Estimated by a model fitted to DFT

hafnium oxide (space group P21/c, monoclinic), diffusion of interstitial B, monoclinic, -1 charge state
functional: ML-r²SCAN
migration barrier: 1.62 eV